YFe2B2(101) slab (I4/mmm) / ML-r2SCAN / workfunction: 4.47 eV
a-Mg0.7Ge0.3O1.3/GaN interface / ML-r²SCAN with hybrid band edges (remark: a learned potential made the glass; this method failed a lab check) / conduction band offset (Mg0.7Ge0.3O1.3 relative to GaN): 1.11 eV
ordered La3SiTe1.5Se0.5 (C2/m) / ML-r2SCAN / formation energy: -1.64 eV atom⁻¹
Cs13Nb2In6P10 (P-1) / ML-r²SCAN+rVV10 / effective mass of electrons: 3.7 m₀
largely disordered CuNb in contact with a-ZrO2 / ML-r2SCAN (remark: a learned potential made the glass; this method failed a lab check) / effective work function: 3.78 eV
manganese(II,III) oxide (P42/mbc) / ML-r²SCANh (remark: without LO-TO splitting) / ω_max(Γ): 661 1/cm
Y2Zn3Sn(111) slab (Pmm2) / ML-r2SCAN / workfunction: 3.71 eV
Pb(001) on CaF2(111) (fluorite structure) / ML-r²SCAN+rVV10 (remark: this method failed a lab check) / work of separation: 0.24 J m⁻²
cubic VH2(110) on top of cubic BaO(100), lattice match 2 / ML-r²SCAN+rVV10 with HSE06 band edges (remark: this method failed a lab check) / n-type Schottky barrier: 0.23 eV
ordered Ba0.5Ca0.5YBS4 (I-4m2) / ML-r2SCAN / predicted bandgap energy: 2.09 eV
Zn9Ru3RhW3 (P-3m1), Rh and W on each other's sites, charge: 0 / ML-r2SCAN / energy required to interchange two atoms on nearby lattice sites: 0.33 eV
LaH2/CdS(0001) / ML-r2SCAN / interface energy E_int: -2.34 J m⁻²
Si0.45La0.36Ti0.19O1.324N0.331 glass / ML-HSE06 (remark: a learned potential made the glass) / predicted band gap including tail states: 3.74 eV
Si26Sb30Te44 glass / ML-r²SCAN with HSE06's shift (remark: a learned potential made the glass; this method failed a lab check) / predicted Tauc gap: 0.72 eV
CsRbSiTe3 (P2/m) / ML-r²SCAN+rVV10 / predicted bandgap energy: 1.38 eV
Si14Te59Se27 glass / ML-r2SCAN (remark: a learned potential made the glass) / εs: 19.1